Task: estimate the ML-r²SCAN+rVV10 result for C19H18N2O (space group Cc).
Answer: mean electron effective mass 6.5 electron masses

Q: What does ML-r²SCAN+rVV10 with HSE06 band edges give for tetragonal TiAl (001) on top of rhombohedral InSe (0001) (remark: this method failed a lab check)?
A: The electron barrier is 0.65 eV.

Task: estimate the ML-r²SCAN+rVV10 result for Pd (001) on a B-terminated MgB2 (10−14) (aluminium diboride type) substrate (remark: this method failed a lab check).
Answer: work of separation 3.57 J/m²

Q: What does ML-DFT (r2SCAN) give for amorphous Zn74Ni20P6 oxide (remark: a learned potential made the glass)?
A: The static dielectric constant is 12.0.

Q: What does ML-DFT (r2SCAN) give for Al4NiRhZn2 (space group I4/mmm)?
A: The formation energy is -0.43 eV per atom.

Task: estimate the ML-r²SCAN+rVV10 result for a-Hf–P–Ca–O (23.5 at.% Hf, 6.9 at.% P, 2.6 at.% Ca and 66.9 at.% O) (remark: a learned potential made the glass).
Answer: density 7.25 g/cm³

Task: estimate the ML-r²SCAN+rVV10 result for V(110) on YSi(010) (CrB structure) (remark: this method failed a lab check).
Answer: work of separation 2.80 J/m²

Task: estimate the ML-DFT (r2SCAN) result for Ag4I2O (space group I4/mmm).
Answer: bulk modulus 40.6 GPa